{"formula": "ZnAs2O4", "sg": "P21/c", "case": "(100) surface", "xc": "ML-DFT (r2SCAN)", "VBM depth below vacuum [eV]": 6.32}
{"formula": "NaOH·H2O", "sg": "C2/m", "case": "(10-1) face", "xc": "ML-DFT (r2SCAN)", "VBM depth below vacuum [eV]": 5.56}
{"formula": "SrCr2SiAg2Te4S3", "sg": "P2/c", "case": "(010) face", "xc": "ML-r²SCAN+rVV10", "VBM depth below vacuum [eV]": 4.94}
{"formula": "orthorhombic WO3", "sg": "Pbcn", "case": "(001) face", "xc": "ML-DFT (r2SCAN)", "VBM depth below vacuum [eV]": 8.13}
{"formula": "ScAgSeS", "sg": "R3m", "case": "(11-20) face", "xc": "ML-DFT (r2SCAN)", "VBM depth below vacuum [eV]": 5.62}
{"formula": "ZrInAgS4", "sg": "P4122", "case": "(110) face", "xc": "ML-r²SCAN+rVV10", "VBM depth below vacuum [eV]": 5.93}
{"formula": "SrLuGaTe4Se2", "sg": "C2/m", "case": "(001) surface", "xc": "ML-DFT (r2SCAN)", "VBM depth below vacuum [eV]": 5.27}
{"formula": "Cu2HfSnAs2S2", "sg": "C2", "case": "(11-1) surface", "xc": "ML-DFT (r2SCAN)", "VBM depth below vacuum [eV]": 5.13}
{"formula": "ZrO2", "sg": "C2/m", "case": "(31-2) face", "xc": "ML-DFT (r2SCAN)", "VBM depth below vacuum [eV]": 6.88}
{"formula": "CoInBr3Cl2", "sg": "P-1", "case": "(010) face", "xc": "ML-r²SCAN+rVV10", "VBM depth below vacuum [eV]": 7.15}
{"formula": "BeNa4N2", "sg": "R-3m", "case": "(10-11) face", "xc": "ML-DFT (r2SCAN)", "VBM depth below vacuum [eV]": 2.29}
{"formula": "AgLuSe2O8", "sg": "R-3", "case": "(10-11) face", "xc": "ML-r²SCAN+rVV10", "VBM depth below vacuum [eV]": 7.25}
{"formula": "monoclinic L-histidine (C6H9N3O2)", "case": "(012) face", "xc": "ML-r²SCAN+rVV10", "VBM depth below vacuum [eV]": 5.85}
{"formula": "In6ZnAs4Se4", "sg": "P1", "case": "(011) face", "xc": "ML-DFT (r2SCAN)", "VBM depth below vacuum [eV]": 5.54}
{"formula": "Cd2GeTe4", "sg": "P-42m", "case": "(101) surface", "xc": "ML-r²SCAN+rVV10", "VBM depth below vacuum [eV]": 5.32}
{"formula": "Na2Zr9TlN13", "sg": "P-1", "case": "(001) surface", "xc": "ML-DFT-PBEsol", "VBM depth below vacuum [eV]": 3.70}
{"formula": "Tl2CaSe2", "sg": "R-3m", "case": "(11-23) surface", "xc": "ML-DFT (r2SCAN)", "VBM depth below vacuum [eV]": 4.16}
{"formula": "MnBPtO5", "sg": "Fdd2", "case": "(100) face", "xc": "ML-DFT (r2SCAN)", "VBM depth below vacuum [eV]": 6.66}
{"formula": "Tc2Pb5O12", "sg": "C2/c", "case": "(110) face", "xc": "ML-r²SCAN+rVV10", "VBM depth below vacuum [eV]": 5.42}
{"formula": "In2AuKS4", "sg": "P-3m1", "case": "(01-11) face", "xc": "ML-r²SCAN+rVV10", "VBM depth below vacuum [eV]": 5.09}
{"formula": "Sr2Mg3S5", "sg": "I41/a", "case": "(001) surface", "xc": "ML-r²SCAN+rVV10", "VBM depth below vacuum [eV]": 5.22}
{"formula": "Sn7Mg6O20", "sg": "R3m", "case": "(11-23) face", "xc": "ML-DFT (r2SCAN)", "VBM depth below vacuum [eV]": 6.26}
{"formula": "Rb2Pb4O9", "sg": "C2/m", "case": "(100) surface", "xc": "ML-r²SCAN+rVV10", "VBM depth below vacuum [eV]": 4.69}
{"formula": "MnMg4O5", "sg": "C2/m", "case": "(31-2) face", "xc": "ML-r²SCAN+U", "VBM depth below vacuum [eV]": 3.71}
{"formula": "PtNi2O4", "sg": "P4122", "case": "(110) face", "xc": "ML-DFT (r2SCAN)", "VBM depth below vacuum [eV]": 5.34}
{"formula": "HfSnO3", "sg": "R-3", "case": "(0001) surface", "xc": "ML-r²SCAN+rVV10", "VBM depth below vacuum [eV]": 5.31}
{"formula": "Mn3SrS4", "sg": "P2/c", "case": "(121) face", "xc": "ML-r²SCAN+rVV10", "VBM depth below vacuum [eV]": 4.59}
{"formula": "BiCaKBr6", "sg": "P-31c", "case": "(0001) face", "xc": "ML-DFT (r2SCAN)", "VBM depth below vacuum [eV]": 7.02}
{"formula": "C5H5CoN5O3", "sg": "P-1", "case": "(001) face", "xc": "ML-r²SCAN+rVV10", "VBM depth below vacuum [eV]": 5.12}
{"formula": "Ca4ScRhAl2O10", "sg": "P21/c", "case": "(010) surface", "xc": "ML-DFT (r2SCAN)", "VBM depth below vacuum [eV]": 4.91}
{"formula": "CsK2P", "sg": "Fm-3m", "case": "(111) surface", "xc": "ML-DFT (r2SCAN)", "VBM depth below vacuum [eV]": 1.55}
{"formula": "ZnYPO", "sg": "R-3m", "case": "(0001) face", "xc": "ML-DFT (r2SCAN)", "VBM depth below vacuum [eV]": 4.42}